formula; symmetry; theory; r2SCAN band gap without spin-orbit coupling [eV]
CsV3O6(SeO3)2; P63; ML-r2SCAN; 2.80
BaIn2Se4; P4/nbm; ML-r2SCAN; 2.21
TiP4O12; C2/c; ML-r2SCAN; 2.94
strontium hexafluorozirconate (SrZrF6); Fm-3m; ML-r2SCAN; 7.78
Fr2NaLaI6; Fm-3m; ML-r2SCAN; 3.57
KScIn2H6; R-3; ML-r2SCAN; 1.92
C8H8Cl4B4Cu; Cmce; ML-r2SCAN; 2.10
Ca2MgN2; Ibam; ML-r2SCAN; 1.88
Si11H14ClN3O; P21; ML-r2SCAN; 3.07
Ra2Sn3O8; C2/m; ML-r2SCAN; 2.66
CsCuTiSeS2; Pnma; ML-r2SCAN; 0.33
H14C5N13O10; P-3; ML-r2SCAN; 1.89
Cs2HgH4; Pnma; ML-r2SCAN; 3.88
Ga24H31KBr4O16; P-1; ML-r2SCAN; 2.97
N8H7ClSe; P212121; ML-r2SCAN; 4.18
Ca2LuTaO6; C2/m; ML-r2SCAN; 4.24
Cu2ZnS2; P-3m1; ML-r2SCAN; 0.68
AsH14C15O6F3; P-1; ML-r2SCAN; 2.97
Zn3In2S6; Cm; ML-r2SCAN; 1.55
FrGa3(SeO3)2F6; P63mc; ML-r2SCAN; 5.69
ZnCO3; Pnma; ML-r2SCAN; 4.31
KNaTl2Br8; P3; ML-r2SCAN; 1.97
ZrI2Br; C2/m; ML-r2SCAN; 0.55
Li7TaO6; R3; ML-r2SCAN; 5.06
Cs2SnAs2O6; C2/m; ML-r2SCAN; 3.19
KZrCoS4; P21/m; ML-r2SCAN; 0.70
RbCdBr; C2/m; ML-r2SCAN; 0.94
C16Br10CdN6S2; P-1; ML-r2SCAN; 2.07
Rb2NbAs3; R3m; ML-r2SCAN; 0.97
Ca3MgNb2O9; P-3m1; ML-r2SCAN; 3.28
Ce2CdAg6Br16; R-3; ML-r2SCAN; 0.64
Ca4GeSe5; C2/m; ML-r2SCAN; 2.47